ML-estimated enthalpy of formation of ErTe₂Se at 300 K: -1.2 eV/atom
ML-estimated enthalpy of formation of Pb₃C₂Br₁₄ at 300 K: -0.48 eV/atom
ML-estimated enthalpy of formation of SrSiS₃ at 300 K: -1.6 eV/atom
ML-estimated enthalpy of formation of Cd2N6 at 300 K: 0.47 eV/atom